# Predictions of a model fitted to DFT for real and hypothetical materials (not first-principles results)

crystal  symmetry  method  result
LaYIn (112) surface  I4mm, no. 107  ML-r²SCAN  surface energy 0.86 J m-2
CuBeSi3As5  P1  ML-HSE06  ΔE$_f$ -0.19 eV per atom